According to an ML model of a dielectric-dependent hybrid with spin–orbit coupling, the interface of β-In0.25Ga1.75O3 with β-AlGaO3, strained to β-Al0.75In0.5Ga0.75O3 (−201) (remark: this method failed a lab check) has a valence-band edge of β-In0.25Ga1.75O3 above that of β-AlGaO3 of 0.2 eV.
According to an ML model of a dielectric-dependent hybrid with spin–orbit coupling, the interface of SrSnO3 with PbTi0.75Ge0.25O3, strained to KTa0.5Nb0.5O3 (001) (remark: this method failed a lab check) has a valence-band edge of SrSnO3 above that of PbTi0.75Ge0.25O3 of -1.7 eV.
According to an ML model of a dielectric-dependent hybrid with spin–orbit coupling, the interface of LaAl0.75In0.25O3 with KTaO3, strained to SrGeO3 (001) (remark: this method failed a lab check) has a valence-band edge of LaAl0.75In0.25O3 above that of KTaO3 of 0.3 eV.
At the ML model of a dielectric-dependent hybrid with spin–orbit coupling level, the interface of NaSbO3 with KTa0.5Nb0.5O3, strained to LaAlO3 (001) (remark: this method failed a lab check) shows a valence-band edge of NaSbO3 above that of KTa0.5Nb0.5O3 of -0.9 eV.
At the ML model of a dielectric-dependent hybrid with spin–orbit coupling level, the interface of CaZr0.5Ge0.5O3 with Sr0.5Pb0.5TiO3, strained to LaLuO3 (001) (remark: this method failed a lab check) shows a valence-band edge of CaZr0.5Ge0.5O3 above that of Sr0.5Pb0.5TiO3 of -1.2 eV.
According to an ML model of a dielectric-dependent hybrid with spin–orbit coupling, the interface of β-In0.5Ga1.5O3 with β-Al0.5In0.25Ga1.25O3, strained to β-Al1.5Ga0.5O3 (−201) (remark: this method failed a lab check) has a valence-band edge of β-In0.5Ga1.5O3 above that of β-Al0.5In0.25Ga1.25O3 of 0.2 eV.
According to an ML model of a dielectric-dependent hybrid with spin–orbit coupling, the interface of CaTiO3 with LaSc0.25Y0.75O3, strained to PbTiO3 (001) (remark: this method failed a lab check) has a valence-band edge of CaTiO3 above that of LaSc0.25Y0.75O3 of 0.1 eV.
According to an ML model of a dielectric-dependent hybrid with spin–orbit coupling, the interface of KTaO3 with LaAl0.75In0.25O3, strained to LaInO3 (001) (remark: this method failed a lab check) has a valence-band edge of KTaO3 above that of LaAl0.75In0.25O3 of 0.1 eV.
According to an ML model of a dielectric-dependent hybrid with spin–orbit coupling, the interface of β-Al0.25In0.5Ga1.25O3 with β-Al0.5In0.5GaO3, strained to β-Ga2O3 (−201) (remark: this method failed a lab check) has a valence-band edge of β-Al0.25In0.5Ga1.25O3 above that of β-Al0.5In0.5GaO3 of 0.0 eV.
According to an ML model of a dielectric-dependent hybrid with spin–orbit coupling, the interface of LaGaO3 with La0.5Y0.5Al0.75Lu0.25O3, strained to PrScO3 (001) (remark: this method failed a lab check) has a valence-band edge of LaGaO3 above that of La0.5Y0.5Al0.75Lu0.25O3 of -0.1 eV.
According to an ML model of a dielectric-dependent hybrid with spin–orbit coupling, the interface of KNb0.5Sb0.5O3 with SrHfO3, strained to KNbO3 (001) (remark: this method failed a lab check) has a valence-band edge of KNb0.5Sb0.5O3 above that of SrHfO3 of 0.0 eV.
At the ML model of a dielectric-dependent hybrid with spin–orbit coupling level, the interface of CaTiO3 with K0.5Na0.5NbO3, strained to La0.5Bi0.5AlO3 (001) (remark: this method failed a lab check) shows a valence-band edge of CaTiO3 above that of K0.5Na0.5NbO3 of 0.0 eV.